Estimates, from a fitted model

compound | ML-estimated Young's modulus [GPa]
Na2P3H27K8: 24.0
Pd3In: 143
Ba0.92Ni4Sb0.8Sn11.2: 98
B2AsMo5: 333
YbIn2: 73
Ni3As4Gd3: 125
Hf0.6Nb0.4B2: 552
Rb1.9K0.1TeSe4 [#12]: 24.4
FeNiIr [Fm-3m]: 247
Fe0.7Pd0.3: 154
CaCu: 37.4
Cr2Si8H5C3: 138
Cu0.7Mn0.3: 126
LaCo3Sb: 119
La2Zn3Cu9P7: 131
TiGeO4: 262